- Mn$_{2}$Nb$_{8}$SbMo$_{2}$Se$_{23}$ (P4/mmm): ML-r2SCAN+rVV10 vibrational free energy (298 K) -22 meV/atom